Approximate values from a learned model for materials that may not exist:

[ML-HSE06 + spin-orbit coupling] interface of In0.625Al0.3125Ga0.0625P with AlAs1−xSbx (x = 0.0625), strained to In0.4375Al0.5625As0.375P0.625 (001) (remark: this method failed a lab check): electron barrier from the first layer into the second = -0.1 eV
[ML-r2SCAN+rVV10] Mg2Au3H [P-3m1]: bulk modulus = 101 GPa
[ML-r2SCAN+rVV10] WPdNa2S4 [Fddd]: formation energy = -0.9 eV/atom
[ML-r2SCANh] orthorhombic lithium gallium selenide: predicted band gap = 3.4 eV